# Estimates from a network trained on simulations for materials that may not exist

crystal	symmetry	system	method	remark	result
CsLiHfS3	Cmcm, No. 63	-	ML-DFT (r2SCAN)	-	bulk modulus 36.3 GPa
Ge34Se44Te22 glass	-	-	ML-r2SCAN with HSE06's shift	a learned potential made the glass; this method failed a lab check	predicted Tauc gap 0.98 eV
CdSSe (Se fraction 0.8125)/Al0.5625Ga0.4375As0.125Sb0.875 heterostructure (substrate: InP(001))	-	-	ML-HSE06 + spin-orbit coupling	this method failed a lab check	electron barrier from the first layer into the second 1.09 eV
R-3m RbLuO2(10-11) with a R-3m CdCl2(0001) overlayer	-	-	ML-r2SCAN+rVV10	this method failed a lab check	work of separation 0.20 J/m²
Be2AuN	Cmcm, No. 63	neutral missing N atom (V_N), N-rich growth conditions	ML-DFT (r2SCAN)	-	defect formation energy 4.36 eV
CrPtIr	P-62m, No. 189	-	ML-DFT-PBEsol	-	resistivity at 300 K 48 μΩ cm
ZnC2O4 (zinc(II) oxalate)	P-1, No. 2	(-112) surface, from the bulk band edges	ML-hybrid DFT (HSE06)	-	ionization potential 8.65 eV
1L GaS contacted by Ag(110)	-	-	ML-r2SCAN+rVV10 with HSE06 band edges	this method failed a lab check	electron barrier 0.39 eV
I4/mmm WSi2(001) with an Im-3m Fe(100) overlayer	-	-	ML-r2SCAN+rVV10	this method failed a lab check	work of separation 4.46 J/m²
ZnSnF6	R-3	-	ML-DFT (r2SCAN)	-	electronic permittivity by r2SCAN 2.27
Rb2TcClF5	I4mm, No. 107	-	ML-DFT (r2SCAN)	-	hole mass 22.8 m_e
Mg6Sn2Ge	P-62m, No. 189	-	ML-DFT (r2SCAN)	-	predicted band gap 0.00 eV
BaTi0.75Ge0.25O3/CaSnO3 heterostructure (substrate: La0.5Bi0.5Ga0.75Sc0.25O3(001))	-	-	an ML model of a dielectric-dependent hybrid + spin-orbit coupling	this method failed a lab check	hole barrier from the first layer into the second 0.97 eV
Fm-3m Cs2TeBr6(100)/P3_221 SiO2(10-10) interface, fit 2	-	-	ML-r2SCAN+rVV10 with HSE06 band edges	-	valence offset (film less substrate) 2.98 eV
BaGeF6	R-3m	O on F's site, in the growth that favours it most	ML-r2SCAN with HSE06 band edges	further charges may be stable	formation energy with Fermi level in mid gap 1.78 eV
La2BrCl5	Pm	-	ML-r2SCAN+rVV10	-	hole mass 2.37 m_e